1. Ca4CuMgW2O12 [P4/m]: ML-r2SCAN and HSE06 electronic permittivity 4.20
2. Y3InS6 [R-3]: ML-r²SCAN electronic permittivity by r2SCAN 5.77
3. Rb2CaH4 [I4/mmm]: ML-r²SCAN electronic permittivity 2.75
4. BaSiF6 [R-3m]: ML-HSE electronic permittivity 2.15
5. MgZnMn2Se4 [I-42m]: ML-HSEsol electronic permittivity 5.20
6. Sr3BrCl5 [C2/m]: ML-HSE electronic permittivity 2.74
7. BaMgRu2O8 [P-3]: ML-r²SCAN electronic permittivity 3.79
8. Lu2CrSbO7 [Imma]: ML-r2SCAN+U and HSE06 electronic permittivity 4.14